All results below come from a machine-learned surrogate that estimates what the named method would give; none is a calculation or measurement. Some random noise has been added.

System: Cu(111) on Hf-ended HfB2(0001) (aluminium diboride structure) with 1/2 ML of Cl between them (remark: this method has passed no lab check, and failed one on pairs that react); functional: ML-r2SCAN+rVV10; work of separation (relaxed separated slabs minus the joined interface, per unit area, with the impurity on its preferred side): 0.44 J/m².
The ML-HSE06 functional places the total association energy (energy released when the vacancy and all dopants come together, all species neutral) for a single Te2In2V defect in germanium at about 6.2 eV.
The table lists the ML-HSE06 neutral complex binding energy for one Mo atom in an interstitial position directly beside Mn on the Ge sublattice in Ge (Fd-3m) as 2.6 eV.
Our ML-HSE06 estimate of the attachment energy (one extra neutral interstitial joining a neutral cluster, positive if bound) for an interstitial vanadium atom bound to a cluster of four C substituted next to a vacancy in silicon is about 3.0 eV.
The ML-HSE06 prediction for the neutral-pair binding energy of SiGe, ordered as zinc blende (the real alloy is random) containing Be occupying one Si site and interstitial W as nearest neighbours is about 2.0 eV.
As for the P_Si substitutional defect placed at the SrSi (relaxed from COD 1538529)-on-Si(110) interface (remark: an idealized interface), the best-site segregation energy (interface minus semiconductor interior) with ML-r2SCAN comes out at -1.03 eV.
For Rh(111) on rhombohedral perovskite-type LaAlO3(10-10) with N at 0.33 monolayer coverage where the two meet (remark: this method failed a lab check: a work of adhesion's change between two substrates), ML-r2SCAN+rVV10 gives the relaxed work of separation (cost per unit area of detaching the film, with the impurity on the more favourable face) as 0.9 J/m².
In the ML-r2SCAN description of Zn on Si(001) with substitutional In on the Si site at the interface (remark: an idealized interface), the bulk-to-interface transfer energy (dopant energy at the best interface site minus that in the semiconductor) is -1.4 eV.
The table lists the ML-HSE06 binding energy (drop in energy from two distant neutral defects to one neutral pair) for the Na interstitial in the first coordination shell of substitutional O on the Si site in Si (Fd-3m) as about 1.9 eV.
